None of the values below was calculated or measured; each is a machine-learned estimate of what the named method would yield. Some random noise has been added.

Density functional theory with ML-predicted HSE06 puts the neutral-pair binding energy for substitutional Zn on the Mg site and Ga substituting for Mg side by side in rock-salt MgO at 1.4 eV.
In the case of a pair of adjacent defects in Ga2O3 (C2/m) comprising the Mo_i defect and substitutional N on the O site, the pair dissociation energy (energy needed to split the neutral pair into isolated neutral defects) from ML-predicted HSE06 is 3.57 eV.
Note that the ML-predicted HSE06 neutral-pair binding energy for HfZrO4 (Pc) with a single Ge atom replacing Hf sitting right next to an empty Hf lattice site is 0.4 eV.
At the ML-predicted HSE06 level, the defect binding energy (pair and separate parts all uncharged, positive means bound) for rutile GeO2 with the Na_i defect sitting right next to the Mo_Ge substitutional defect is about 3.12 eV.
ML-predicted HSE06 pair binding strength (energy by which the neutral pair lies below its separate neutral constituents) for Hf occupying one W site next to Ge substituting for W in monolayer WS2: 0.9 eV.
The value we adopt for the ML-predicted HSE06 pair binding energy (neutral charge states, negative if unbound) of an extra Na atom on the monolayer and Al occupying one Mo site side by side in monolayer MoS2 is 1.9 eV.
The ML-predicted HSE06 data give the neutral-state binding energy for a complex of Br occupying one O site and H on the O sublattice at nearest-neighbour separation in rutile TiO2 as about 1.86 eV.
As for La substituting for Al paired with an interstitial Zn atom at nearest-neighbour distance in AlAs (F-43m), the pair stabilization energy (energy saved by combining two neutral defects into a neutral complex) with ML-predicted HSE06 comes out at 0.9 eV.
As for α-Al2O3 with Ti occupying one Al site sitting right next to one As atom in place of a host O atom (remark: all defects neutral), the defect-pair binding energy with ML-predicted HSE06 comes out at 4.48 eV.
The predicted defect-pair binding energy (all species neutral, positive for attraction) for the V_O defect as a nearest neighbour of Re on the Sc sublattice in Sc2O3, using ML-predicted HSE06, is about 0.1 eV.
Our ML-predicted HSE06 estimate of the pairing energy (isolated neutral defects minus neutral pair, positive if bound) for substitutional Cr on the Hf site and an empty Hf lattice site in adjacent positions in the polar orthorhombic HfO2 lattice is about 2.0 eV.
Checked the ML-predicted HSE06 pairwise binding energy for the nearest-neighbour configuration of the Bi-on-Ga substitution and the Mn_i defect in GaN (P63mc) (remark: all defects neutral) and got about 0.8 eV.
ML-predicted HSE06 | a pair of adjacent defects in bulk 2H-WS2 comprising O at a site normally held by S and a single Hf atom replacing W (remark: all defects neutral) | binding energy | 0.6 eV
The ML-predicted HSE06 functional places the binding energy for zinc-blende ZnTe containing H on the Te sublattice and Co at a site normally held by Zn as nearest neighbours (remark: all defects neutral) at 1.6 eV.
